# Neural-network predictions for possibly hypothetical materials (not calculations)

compound	symmetry	theory	remark	estimated E$_g$ [eV]
IrY$_5$Te$_4$	I4/mmm, No. 139	ML-HSE06 hybrid DFT	-	0.0
Rb2Ag3CoF12	P-1	ML-HSE06 hybrid DFT	-	1.4
KGePH3I3	Cc	ML-HSE06 hybrid DFT	-	2.5
Y12Ge5Se28	P1	ML-HSE06 hybrid DFT	-	1.6
Ni$_3$K$_8$H$_{12}$I$_2$	Pm$\bar{3}$m, No. 221	ML-HSE06 hybrid DFT	-	3.5
Zn$_2$Zr$_2$SbAs$_2$N	C2/m, No. 12	ML-HSEsol	-	0.0
CsNaS	P63/mmc	ML-HSE06 hybrid DFT	-	3.3
elpasolite ErNaCs$_2$Cl$_6$	-	ML-HSE06 hybrid DFT	4f levels left out	6.8
Rb2LiPO4	#36	ML-HSE06 hybrid DFT	-	6.3
ZnBa$_2$Se$_2$F$_2$	P$\bar{4}$m2, No. 115	ML-HSE06 hybrid DFT	-	2.9
NiCo$_3$GdAc$_3$C$_8$	P2$_1$, No. 4	ML-HSE06 hybrid DFT	-	0.0
ZrPu$_2$O$_6$	P2$_1$/c, No. 14	ML-HSE06 hybrid DFT	-	3.0
Sn$_2$Ag$_{10}$Zn$_5$Ge$_3$S$_{20}$	P$\bar{1}$, No. 2	ML-HSE06 hybrid DFT	-	1.8
Ir$_2$Sr$_3$O$_7$	Ccce, No. 68	ML-PBE0	-	1.0
Ni$_2$ScLa$_2$CaSe$_6$	I$\bar{4}$3m, No. 217	ML-HSE06 hybrid DFT	-	0.6
Ca3LaTe8	P4/n	ML-HSE06 hybrid DFT	-	0.0
Ho$_6$Ge$_3$TeSe$_2$	C2/m, No. 12	ML-HSE06 hybrid DFT	4f levels left out	0.0
U$_2$RbS$_4$F$_5$	Cmcm, No. 63	ML-HSE06 hybrid DFT	-	2.2
C13H13CuN4O3S	P-1	ML-HSE06 hybrid DFT	-	2.8
NaSeH	Pnna	ML-HSE06 hybrid DFT	-	3.7
Mn$_2$Sc$_5$As$_3$S$_{14}$	Pnma, No. 62	ML-HSE06 hybrid DFT	-	1.8
BiSeO$_3$N	Pnma, No. 62	ML-HSE06 hybrid DFT	-	3.9
LuNaP$_2$S$_6$	P3m1, No. 156	ML-DD-r2SCANH with spin-orbit coupling	-	4.2
Mg4VSi2P7O28	C2/c	ML-HSE06 hybrid DFT	-	3.2
TiPb$_3$O$_6$	C2/m, No. 12	ML-HSE06 hybrid DFT	-	2.0
Cr$_4$Yb$_3$SiGe$_3$	Pm, No. 6	ML-HSE06 hybrid DFT	-	0.0
VRuSrO$_6$	Cc, No. 9	ML-HSE06 hybrid DFT	-	2.4
ZnMg$_2$LaAs$_3$	P6$_3$/mmc, No. 194	ML-HSE06 hybrid DFT	-	1.0
PtV6O17	C2/m	ML-HSE06 hybrid DFT	-	1.8
thulia	R$\bar{3}$, No. 148	ML-HSE06 hybrid DFT	4f levels left out	5.7
BeAl4P4Se	I-4m2	ML-HSE06 hybrid DFT	-	2.3
Cr$_2$PdS$_4$	Fd$\bar{3}$m, No. 227	ML-HSE06 hybrid DFT	-	0.0